Estimated by a model fitted to DFT

Within estimated r²SCAN+rVV10, Fm-3m Co(110) on P4/mmm TiAlN2(110) [rock salt (100)] is found to have a work of separation of 2.6 J m⁻².

a film of tungsten carbide (101̄0) [P6̄m2] on YPt₃(100) [Pm3̄m] was studied in estimated r²SCAN+rVV10, where its work of separation equals 4.7 J m⁻².